Quick answer: Sn3Pd2 has a room-temperature ML-estimated formation enthalpy of -0.50 eV/atom.